- BBaO6ScSi (P21/c): ML-r²SCAN high-frequency dielectric constant ε∞ (r2SCAN) 3.29
- CsGaSe2 (I-4m2): ML-r²SCAN high-frequency dielectric constant ε∞ (r2SCAN) 5.13
- Ba2La3ScTe8 (P4/nmm): ML-r²SCAN high-frequency dielectric constant ε∞ (r2SCAN) 7.91
- F7Na2Os (Pnna): ML-r²SCAN high-frequency relative permittivity 2.26
- BaF10Mg3Sr (P21/c): ML-r2SCANh high-frequency relative permittivity 2.09
- Al4HgOP4 (R3m): ML-r²SCAN high-frequency relative permittivity 7.43
- Lu3MgNi4O14 (C2/m): ML-HSE06 high-frequency relative permittivity 7.21
- O6PtSrTe (P312): ML-HSE06 high-frequency relative permittivity 3.79
- HfLaNO2 (Pnma): ML-r²SCAN high-frequency relative permittivity 6.09
- Rb2S4Zn3 (Ibam): ML-HSE06 high-frequency relative permittivity 4.12
- AlB2CrO6 (R-3): ML-r²SCAN high-frequency relative permittivity 3.74
- BaYAgS3 (Cmcm): ML-r2SCANh high-frequency relative permittivity 5.55
- C10H8Cl2SrN2 (Pban): ML-r2SCAN+rVV10 and HSE06 high-frequency relative permittivity 2.94
- As2Ca4Se (C2/c): ML-HSE06 high-frequency relative permittivity 6.76
- KBrO3 (P-1): ML-r²SCAN high-frequency relative permittivity 2.57
- Ac2Cu2O5 (C2/m): ML-HSE06 high-frequency relative permittivity 4.82
- RbKPdTeO5 (P21/m): ML-r²SCAN high-frequency dielectric constant ε∞ (r2SCAN) 3.48
- Ca2Hf2S7Zn (P-421m): ML-r²SCAN high-frequency dielectric constant ε∞ (r2SCAN) 6.07
- Be2P2Sr (P-3m1): ML-HSE06 high-frequency relative permittivity 8.2
- CaNiO4Pt (P4122): ML-r²SCAN high-frequency dielectric constant ε∞ (r2SCAN) 5.14
- Na2S6Sb2Ti (C2/m): ML-r²SCAN high-frequency dielectric constant ε∞ (r2SCAN) 11.2
- Ba2S3 (C2/c): ML-r²SCAN high-frequency dielectric constant ε∞ (r2SCAN) 4.77
- KCl2 (I41/a): ML-HSEsol high-frequency relative permittivity 2.74
- KYP4O12 (P21): ML-HSE06 high-frequency relative permittivity 2.45
- NbNF2 (Cmc21): ML-HSE06 high-frequency relative permittivity 3.96
- CMn2Mo3O18W3 (P1): ML-r2SCAN+U+rVV10 and HSE06 high-frequency relative permittivity 4.73
- O6PdSb2 (P-31m): ML-HSE06 high-frequency relative permittivity 4.34
- Co7O12Ru2 (C2/c): ML-HSE06 high-frequency relative permittivity 5.92
- MnS2Sc2Se2 (Imma): ML-r²SCAN high-frequency dielectric constant ε∞ (r2SCAN) 7.79
- MgO3Zn2 (Cc): ML-HSE06 high-frequency relative permittivity 3.36
- MnFeNbO6 (P42nm): ML-r2SCAN+U and HSE06 high-frequency relative permittivity 6.64
- Ac3AsS3 (R3c): ML-r²SCAN high-frequency dielectric constant ε∞ (r2SCAN) 8.0